Estimates, from a fitted model

Recall: the ML-estimated formation energy of EuErO3 is -3.70 eV/atom.